To the reader: each result here is what a machine-learned model estimates the named functional would give, not a calculation or measurement. Some random noise has been added.

Modelling an interstitial Fe atom in the first coordination shell of a single Bi atom replacing C in SiC (P63mc) with estimated HSE06, one finds that the neutral-pair binding energy (positive when the pair is more stable than its separate neutral parts) is 0.4 eV.
For the first-neighbour pair formed by H occupying one O site and Ni at a site normally held by Ti in anatase TiO2, the defect-pair binding energy (all species neutral, positive for attraction) at the estimated HSE06 level of theory is about 1.33 eV.
The estimated HSE06 prediction for the defect-defect binding energy of monolayer MoS2 with one F atom adsorbed on the sheet sitting right next to the Sc adatom (remark: all defects neutral) is about 4.9 eV.
The pair binding strength (energy by which the neutral pair lies below its separate neutral constituents) that estimated HSE06 assigns to the first-neighbour pair formed by a single Ag interstitial and a single Ba atom replacing C in diamond is about 5.0 eV.
Estimated HSE06 | Y substituting for Al and one Mn atom in an interstitial position on neighbouring sites in wurtzite AlN (remark: all defects neutral) | binding energy | 0.98 eV
In the case of the nearest-neighbour pair of Re at a site normally held by Zn and Br at a site normally held by S in zinc-blende ZnS, the binding energy (energy released when two neutral defects form a neutral pair) from estimated HSE06 is 0.5 eV.
For one Cr atom adsorbed on the sheet in the first coordination shell of one N atom in place of a host Mo atom in monolayer MoTe2 (remark: all defects neutral), the estimated HSE06 defect-pair binding energy is 2.8 eV.
[estimated HSE06] The binding energy (cost of moving the two defects far apart, all species neutral) for one Br atom in place of a host O atom immediately neighbouring interstitial Fe in α-quartz SiO2 is -0.4 eV.
With exchange and correlation described by estimated HSE06, the pair binding energy (neutral charge states, negative if unbound) for monolayer MoSe2 with a vacant Se site sitting right next to Co on the Mo sublattice is 2.8 eV.
The value we adopt for the estimated HSE06 neutral-pair binding energy of Ru occupying one Ti site adjacent to Hf at a site normally held by Ti in anatase TiO2 is about 0.6 eV.
For vanadium at an interstitial site next to S on a host lattice site in diamond, the neutral binding energy (referenced to the two isolated neutral defects, positive if pairing is favoured) expected from estimated HSE06 is 1.5 eV.
The estimated HSE06 number for the pairing energy (isolated neutral defects minus neutral pair, positive if bound) of a complex of Al substituting for Hf and the Te-on-O substitution at nearest-neighbour separation in monoclinic HfO2 is 2.15 eV.
The pair binding energy (neutral charge states, negative if unbound) for the nearest-neighbour pair of the Au_Ga substitutional defect and the V_Ga defect in zinc-blende GaSb, according to estimated HSE06, is 0.0 eV.
For substitutional Mg on the Hf site and N at an interstitial site side by side in HfO2 (P21/c) (remark: all defects neutral), estimated HSE06 gives the defect-defect binding energy as 2.33 eV.
Modelling Ca occupying one Zr site directly beside interstitial vanadium in ZrSiO4 (I41/amd) (remark: all defects neutral) with estimated HSE06, one finds that the binding energy is 7.3 eV.
Note on the nearest-neighbour configuration of Zn on the B sublattice and an extra Hf atom between lattice sites in cubic BN: binding energy (separated minus paired, all defects neutral) with estimated HSE06 is 5.35 eV.
Applied to an empty Sc lattice site and a single Sc vacancy in adjacent positions in the Sc2O3 lattice, estimated HSE06 gives the neutral-state binding energy as about 0.31 eV.
Result for the 1NN complex of one Ti atom adsorbed on the sheet with substitutional Pd on the Mo site in monolayer MoS2, estimated HSE06 level, association energy (energy released on pairing, with all species neutral): 4.7 eV.
